Machine-learning estimates, not calculations

cubic GeTe(111) with a monoclinic Ga2O3(100) overlayer was studied in surrogate r2SCAN+rVV10, where its W_sep equals 0.34 J/m^2.

P6/mmm NbAu2(11-20) on Fm-3m Co2MnGa(110) was studied in surrogate r2SCAN+rVV10, where its W_sep equals 4.05 J/m^2.

AgCl(110) with an Au2O3(010) overlayer was studied in surrogate r2SCAN+rVV10, where its W_sep equals 1.6 J/m^2.

Within surrogate r2SCAN+rVV10, ZrNi3(0001) with a Pd(111) overlayer is found to have a W_sep of 4.66 J/m^2.

Within surrogate r2SCAN+rVV10, ScTaO4(010) with a NbSb2(001) overlayer (remark: this method failed a lab check: work of separation) is found to have a W_sep of 1.24 J/m^2.

Within surrogate r2SCAN+rVV10, Pmn21 WTe2(001) on I4/mmm In(110) is found to have a W_sep of 0.46 J/m^2.

AlAs(111)B with a BaMg2As2(0001) overlayer was studied in surrogate r2SCAN+rVV10, where its W_sep equals 1.29 J/m^2.

MgGeAs2(110) with a Cu3Sn(001) overlayer was studied in surrogate r2SCAN+rVV10 (remark: this method failed a lab check: work of separation), where its W_sep equals 1.23 J/m^2.